Approximate values: calculated results with some random noise added.

With exchange and correlation described by approximate DFT-r2SCAN, the migration barrier for 3D diffusion for vacancy-mediated chlorine diffusion on the oxygen sublattice in cubic Y2O3 (yttrium sesquioxide) (Ia-3, #206, bixbyite, charge state +1) (remark: At the highest saddle the closed shell isn't the lowest electronic state; If the spin changes on the way, to 2 unpaired electrons, the barrier in r2SCAN could be as low as 2.29 eV) is 2.2 eV.
With the approximate r2SCAN (Ansatz, on VASP's structure) functional, the E_seg relative to the bulk for B_Ge at the a-Ti0.50Ge0.50/Ge contact (plane 2, site 2, 4 Ge neighbours, sample 1) works out to about 0.26 eV.
Q: What is the approximate DFT-HSE06 energy of the highest saddle point for an impurity jump for vacancy-mediated indium diffusion on the zirconium sublattice in monoclinic ZrO2 (zirconium(IV) oxide) (P21/c, #14, monoclinic, charge state -5) (remark: The guest and the vacancy have formal charges of one sign, so they may repel, and be kept together only by the definition)? A: about 1.60 eV.
Result for a GeS/PtSTe heterobilayer (remark: this method failed a lab check: barrier for holes), approximate r2SCAN+rVV10 with HSE06 band edges level, valence band offset (PtSTe relative to GeS): 0.5 eV.
Question: For the AgInSe2(103)/MgGeAs2(100) heterojunction, what is the valence band offset (AgInSe2 relative to MgGeAs2) in approximate r2SCAN+rVV10 with HSE06 band edges? Answer: -0.7 eV.
The approximate HSE06 with spin–orbit coupling valence band offset (InP relative to Al0.5Ga0.5As0.5625Sb0.4375) for the InP/Al0.5Ga0.5As0.5625Sb0.4375 heterojunction on InP(001) is about -0.9 eV.
In this work, the impurity-vacancy binding energy (positive for attraction) for vacancy-mediated rhenium diffusion on the silver sublattice in Ag (metallic silver) (remark: The lowest form has the vacancy as far from the guest as the definition allows, so they may repel, and be kept together only by the definition) at the approximate DFT-r2SCAN level is about 0.06 eV.
Using approximate DFT-r2SCAN, we find that the interfacial segregation energy relative to bulk Si0.5Ge0.5 for C in place of Ge or Si at the interface of Si0.5Ge0.5 on Ge(001) (0.78×10¹⁴ per cm²) (remark: the alloy is an ordered stand-in) is -0.12 eV.
Within the approximate DFT-r2SCAN approximation, the energy for In-site substitution in the second In0.25Ga0.75N atomic layer with respect to the main interfacial site for Mn substituting for Ga or In at the In0.25Ga0.75N/GaN(0001) interface (2.85 x 10^14 cm^-2) (remark: a nearly equal site gives another shift) takes the value about 0.11 eV.
Within the approximate DFT-HSE06 approximation, the interfacial segregation energy relative to bulk InP for O substituting for As or P at the In0.5Al0.5As/InP(001) interface (1.43 x 10^14 cm^-2) takes the value -0.44 eV.
Turning to Mg in the Au matrix (T = 900 K), the approximate DFT-r2SCAN solute segregation energy at the strongest trapping site amounts to -0.02 eV.
Going by approximate r2SCAN (Ansatz, on a learned potential's structure, mesh ang: 32), the energy of segregation per defect for a Σ = 19 (116) rhodium grain boundary decorated with H in both interstitial void 1 and the spacious substitutional site, S in interstitial void 3 and P in the compressed substitutional site should be -0.67 eV.
Within approximate DFT-r2SCAN, the energy of segregation per defect for a Σ5(310) tungsten grain boundary with boron segregated to interstitial site 1 in a 2-fold supercell comes to -4.55 eV.
Checked the approximate DFT-HSE06 charge-state transition level (+/0) referenced to the VBM for the La_Hf-F_O associate in hafnon (hafnium(IV) silicate) and got about 0.03 eV.
